# Properties predicted by machine learning

At the ML-r2SCAN+rVV10 level, HgBe3Se4 in Cm shows a hole eff. mass of 0.61 m_0.
According to ML-DFT (r2SCAN), Ba3Zn3I2N3F17 in P4/nmm has a hole eff. mass of 4.0 m_0.
According to ML-r2SCAN+U, Ni3O7 in C2/c has a hole eff. mass of 4.2 m_0.
At the ML-DFT (r2SCAN) level, CaSr2Sc2O6 in I4/mmm shows a hole eff. mass of 1.32 m_0.